Learned estimates of DFT results for materials that may not exist (not simulated directly):

According to ML-r2SCAN+rVV10, (Ta$_{2}$O$_{5}$)$_{0.3}$(Y$_{2}$O$_{3}$)$_{0.292}$(SiO$_{2}$)$_{0.333}$(La$_{2}$O$_{3}$)$_{0.075}$ glass (remark: a learned potential made the glass) has a dens. of 6.03 g/cm³.
According to ML-r2SCAN+rVV10, amorphous In50Au44Si6 oxide (remark: a learned potential made the glass) has a dens. of 7.76 g/cm³.
According to ML-r2SCAN+rVV10, Si$_{44}$Se$_{31}$S$_{25}$ glass (at.%) (remark: a learned potential made the glass) has a dens. of 2.70 g/cm³.
According to ML-r2SCAN+rVV10, amorphous Zn73Sn11Bi9Ge7 oxide (remark: a learned potential made the glass) has a dens. of 6.07 g/cm³.
According to ML-r2SCAN+rVV10, amorphous Ge56Si44 oxide (remark: a learned potential made the glass) has a dens. of 3.02 g/cm³.
According to ML-r2SCAN+rVV10, (HfO$_{2}$)$_{0.62}$(SiO$_{2}$)$_{0.28}$(SrO)$_{0.1}$ glass (remark: a learned potential made the glass) has a dens. of 6.86 g/cm³.
According to ML-r²SCAN, Co$_{36}$Y$_{14}$B$_{50}$ glass (at.%) (remark: a learned potential made the glass) has a dens. of 6.25 g/cm³.
According to ML-r2SCAN+rVV10, (SiO$_{2}$)$_{0.802}$(B$_{2}$O$_{3}$)$_{0.108}$(Li$_{2}$O)$_{0.09}$ glass (remark: a learned potential made the glass) has a dens. of 2.19 g/cm³.
At the ML-r2SCAN+rVV10 level, Zn$_{8}$Ge$_{15}$Se$_{77}$ glass (at.%) (remark: a learned potential made the glass) shows a dens. of 4.29 g/cm³.
At the ML-r2SCAN+rVV10 level, amorphous Al75Cu22Ba3 oxide (remark: a learned potential made the glass) shows a dens. of 3.68 g/cm³.
At the ML-r2SCAN+rVV10 level, amorphous P26As30Se44 (remark: a learned potential made the glass) shows a dens. of 4.03 g/cm³.
At the ML-r2SCAN+rVV10 level, Al$_{2}$O$_{3}$–Lu$_{2}$O$_{3}$–La$_{2}$O$_{3}$ glass (89 mol% Al$_{2}$O$_{3}$, 6 mol% Lu$_{2}$O$_{3}$, 5 mol% La$_{2}$O$_{3}$) (remark: a learned potential made the glass) shows a dens. of 3.83 g/cm³.
According to ML-r2SCAN+rVV10, (Al$_{2}$O$_{3}$)$_{0.379}$(GeO$_{2}$)$_{0.469}$(BaO)$_{0.152}$ glass (remark: a learned potential made the glass) has a dens. of 3.88 g/cm³.
At the ML-r2SCAN+rVV10 level, amorphous Si67Zr33 oxynitride with 15% N (remark: a learned potential made the glass) shows a dens. of 3.37 g/cm³.
According to ML-r2SCAN+rVV10, amorphous Zn54As39Ga7 oxide (remark: a learned potential made the glass) has a dens. of 4.98 g/cm³.
At the ML-r2SCAN+rVV10 level, Si$_{28}$As$_{13}$Se$_{59}$ glass (at.%) (remark: a learned potential made the glass) shows a dens. of 3.44 g/cm³.
According to ML-r2SCAN+rVV10, (ZnO)$_{0.757}$(Ga$_{2}$O$_{3}$)$_{0.13}$(WO$_{3}$)$_{0.113}$ glass (remark: a learned potential made the glass) has a dens. of 5.76 g/cm³.
At the ML-r2SCAN+rVV10 level, (Al$_{2}$O$_{3}$)$_{0.471}$(ZrO$_{2}$)$_{0.279}$(TiO$_{2}$)$_{0.25}$ glass (remark: a learned potential made the glass) shows a dens. of 3.86 g/cm³.
According to ML-r2SCAN+rVV10, Bi$_{34}$Te$_{45}$Se$_{21}$ glass (at.%) (remark: a learned potential made the glass) has a dens. of 6.39 g/cm³.
At the ML-r²SCAN level, Zr$_{5}$B$_{22}$N$_{73}$ glass (at.%) (remark: a learned potential made the glass) shows a dens. of 3.15 g/cm³.
According to ML-r2SCAN+rVV10, amorphous Zn66Sb17As9Ga8 oxide (remark: a learned potential made the glass) has a dens. of 5.63 g/cm³.
According to ML-r2SCAN+rVV10, amorphous Si70Y30 oxynitride with 50% N (remark: a learned potential made the glass) has a dens. of 3.65 g/cm³.
At the ML-r²SCAN level, non-crystalline Fe$_{89}$B$_{7}$C$_{4}$ (at.%) (remark: a learned potential made the glass) shows a dens. of 7.49 g/cm³.
At the ML-r2SCAN+rVV10 level, amorphous Zr50Ge43Sb7 oxide (remark: a learned potential made the glass) shows a dens. of 4.93 g/cm³.